Estimated by a model fitted to DFT

Within ML-predicted HSE06, an iron–lithium defect pair (Fe_Hf–Li_i) in HZO (Pc, No. 7) (an ordered alloy) (remark: shallow levels aren't counted) is found to have a (2+/+) charge transition level above the VBM of 0.55 eV.
A tellurium–zirconium defect pair (Te_N–Zr_Ga) in gallium(III) nitride was studied in estimated HSE06, where its binding energy (> 0 is attractive) for neutral pair from neutral constituents equals -0.52 eV.
O on C's site next to interstitial K in 4H-SiC (P63mc) was studied in ML-HSE06 (remark: shallow levels aren't counted), where its (3+/2+) charge transition level below the CBM equals 1.99 eV.
A calcium–nitrogen defect pair (Ca_Si–N_i) in quartz (silicon dioxide) (P3_221, No. 154) was studied in surrogate HSE06 (remark: shallow levels aren't counted), where its (+/0) charge transition level above the VBM equals 1.86 eV.
Within surrogate HSE06, a silver–titanium defect pair (Ag_Si–Ti_Si) in silicon is found to have a binding energy (> 0 is attractive) for Ag_Si[+] + Ti_Si[0] → (Ag_Si–Ti_Si)[+] of 0.73 eV.
Within ML-estimated HSE06, Cu on Zn's site next to Re on Zn's site in zinc-blende ZnS (F-43m) (remark: shallow levels aren't counted) is found to have a (2+/+) charge transition level above the VBM of 0.26 eV.
Within estimated HSE06, a nitrogen–tin defect pair (N_P–Sn_In) in indium(III) phosphide is found to have a binding energy (> 0 is attractive) for N_P[0] + Sn_In[+] + e⁻ → (N_P–Sn_In)[0] of 0 eV.
Within ML-r2SCAN, migration of the P_Ta–V_Ta pair in bcc tantalum metal is found to have a migration barrier of 1.07 eV.